Surrogate-model predictions for materials that may not exist:

| Formula | Symmetry | Theory | Electron work function [eV] |
|---|---|---|---|
| intermetallic WMo (102) surface | P4/nmm, tetragonal | ML-DFT-r2SCAN | 4.56 |